Machine-learning estimates (not first-principles results).

| Formula | Space group | System | Method | Remark | Result |
|---|---|---|---|---|---|
| amorphous Mg70Cr16Si14 oxide | - | - | ML-r2SCAN+rVV10 | a learned potential made the glass | ΔE_form -2.9 eV per atom |
| C₁₈H₈BrClF₂O₃ | P1̄, no. 2 | - | ML-r2SCAN+rVV10 | - | hole effective mass m_h* 8 m_0 |
| TaCoRuZn | F4̄3m, no. 216 | (331) face | ML-RPBE | - | adsorption energy of OH calculated with the RPBE functional -1.1 eV |
| Cs2ReTeCl5 | P63cm | - | ML-HSE | - | estimated band gap E_g 1.3 eV |
| SrCaTiGeO₆ | Pc, no. 7 | (110) face, from the bulk band edges | ML-HSE | - | ionisation energy 6.9 eV |
| rhombohedral CaCN₂(011̄2)/monoclinic TiO(201̄) interface | - | - | ML-r2SCAN+rVV10 | this method failed a lab check | ideal work of separation 1.2 J m-2 |
| CuScSeS | P3m1, no. 156 | copper antisite on the selenium site (CuSe) | ML-HSE | further charges may be stable | (+1/0) defect level above the top of the valence band 1.0 eV |
| GaP(110) covered by LaZn | - | - | ML-r2SCAN with HSE06 band edges | this method failed a lab check | n-SBH 1.1 eV |